Estimated by a model fitted to DFT

Calculations on the Y-As pair (Y$_\text{La}$–As$_\text{O}$) in hexagonal La$_{2}$O$_{3}$ in P$\bar{3}$m1, No. 164 with ML-estimated HSE06 hybrid DFT (remark: shallow levels aren't counted) yield a (0/+) donor level below the conduction band of 2.75 eV. Calculations on Ag on Si's site next to Sb on Si's site in diamond cubic Si in Fd-3m with estimated HSE06 hybrid DFT (remark: shallow levels aren't counted) yield a (0/+) donor level below the conduction band of 0.79 eV. Calculations on the vacancy-La pair (V$_\text{Zr}$–La$_\text{Hf}$) in monoclinic ordered Hf$_{0.5}$Zr$_{0.5}$O$_{2}$ in Pc, No. 7 (compositionally ordered alloy) with ML-estimated HSE06 hybrid DFT (remark: shallow levels aren't counted) yield a (0/+) donor level below the conduction band of 4.76 eV. Calculations on the P-Mg pair (P$_\text{N}$–Mg$_\text{B}$) in cubic BN with surrogate HSE06 hybrid DFT (remark: shallow levels aren't counted) yield a (0/+) donor level below the conduction band of 4.05 eV. Calculations on C on O's site next to W on Hf's site in monoclinic HfO2 in P21/c with ML-HSE06 hybrid DFT (remark: shallow levels aren't counted) yield a (2-/-) double acceptor level below the conduction band of 0.92 eV. Calculations on the C-Al pair (C$_\text{i}$–Al$_\text{Mo}$) in 2H-MoS$_{2}$ in P6$_{3}$/mmc, No. 194 with ML-estimated HSE06 hybrid DFT (remark: shallow levels aren't counted) yield a (-/+) transition level below the conduction band of 1.33 eV. Calculations on Ge on Ga's site next to Na on Zn's site in InGaZnO4 in P2/m (an ordered alloy) with estimated HSE06 hybrid DFT (remark: shallow levels aren't counted) yield a (0/+) donor level below the conduction band of 2.89 eV. With surrogate HSE06 hybrid DFT, we obtain for the Ca-Be pair (Ca$_\text{Si}$–Be$_\text{Si}$) in orthorhombic Si$_{2}$N$_{2}$O in Cmc2$_{1}$, No. 36 (remark: shallow levels aren't counted) a (3-/2-) triple acceptor level below the conduction band of 3.52 eV. With surrogate HSE06 hybrid DFT, we obtain for the O-F pair (O$_\text{i}$–F$_\text{i}$) in baddeleyite (ZrO$_{2}$) (remark: shallow levels aren't counted) a (-/+) transition level below the conduction band of 3.73 eV. Calculations on a zinc substitutional on boron paired with a vacant boron site in cubic BAs with estimated HSE06 hybrid DFT (remark: shallow levels aren't counted) yield a (3-/2-) triple acceptor level below the conduction band of 0.25 eV. Calculations on the vacancy-Ca pair (V$_\text{O}$–Ca$_\text{Ga}$) in β-Ga$_{2}$O$_{3}$ with ML-predicted HSE06 hybrid DFT (remark: shallow levels aren't counted) yield a (-/+) transition level below the conduction band of 0.91 eV. With ML-estimated HSE06 hybrid DFT, we obtain for the C-Y pair (C$_\text{i}$–Y$_\text{La}$) in rhombohedral LaAlO$_{3}$ (remark: shallow levels aren't counted) a (-/0) acceptor level below the conduction band of 1.49 eV. With ML-estimated HSE06 hybrid DFT, we obtain for the Ga-Fe pair (Ga$_\text{Mg}$–Fe$_\text{Mg}$) in MgO (remark: shallow levels aren't counted) a (+/2+) double donor level below the conduction band of 3.57 eV. With ML-predicted HSE06 hybrid DFT, we obtain for vanadium at an interstitial site complexed with F at the O position in rutile SnO$_{2}$ (remark: shallow levels aren't counted) a (0/+) donor level below the conduction band of 0.02 eV. Calculations on the Ta-Nb pair (Ta$_\text{Si}$–Nb$_\text{Hf}$) in tetragonal HfSiO$_{4}$ in I4$_{1}$/amd, No. 141 with surrogate HSE06 hybrid DFT (remark: shallow levels aren't counted) yield a (2-/-) double acceptor level below the conduction band of 1.12 eV. Calculations on the Sn-Se pair (Sn$_\text{Ga}$–Se$_\text{As}$) in GaAs with surrogate HSE06 hybrid DFT (remark: shallow levels aren't counted) yield a (0/2+) transition level below the conduction band of 0.32 eV. Calculations on the In-Al pair (In$_\text{Si}$–Al$_\text{Si}$) in tetragonal ZrSiO$_{4}$ in I4$_{1}$/amd, No. 141 with ML-estimated HSE06 hybrid DFT (remark: shallow levels aren't counted) yield a (-/0) acceptor level below the conduction band of 5.53 eV. Calculations on the Ni-Cu pair (Ni$_\text{i}$–Cu$_\text{i}$) in α-Al$_{2}$O$_{3}$ in R$\bar{3}$c, No. 167 with ML-predicted HSE06 hybrid DFT (remark: shallow levels aren't counted) yield a (2+/3+) triple donor level below the conduction band of 5.66 eV. Calculations on the Zn-Ga pair (Zn$_\text{Sc}$–Ga$_\text{Sc}$) in bixbyite Sc$_{2}$O$_{3}$ with ML-HSE06 hybrid DFT (remark: shallow levels aren't counted) yield a (+/2+) double donor level below the conduction band of 5.34 eV. With ML-estimated HSE06 hybrid DFT, we obtain for vanadium at an interstitial site complexed with Be at the Si position in zincblende Si$_{0.5}$Ge$_{0.5}$ in F$\bar{4}$3m, No. 216 (compositionally ordered alloy) (remark: shallow levels aren't counted) a (-/0) acceptor level below the conduction band of 0.2 eV. With ML-predicted HSE06 hybrid DFT, we obtain for interstitial N next to interstitial Na in wurtzite BeO in P63mc (remark: shallow levels aren't counted) a (2+/3+) triple donor level below the conduction band of 8.98 eV. With ML-predicted HSE06 hybrid DFT, we obtain for the Pd-B pair (Pd$_\text{Si}$–B$_\text{C}$) in 4H-SiC (remark: shallow levels aren't counted) a (0/+) donor level below the conduction band of 2.59 eV. With ML-HSE06 hybrid DFT, we obtain for the Co-C pair (Co$_\text{i}$–C$_\text{i}$) in GaN (remark: shallow levels aren't counted) a (+/2+) double donor level below the conduction band of 1.94 eV.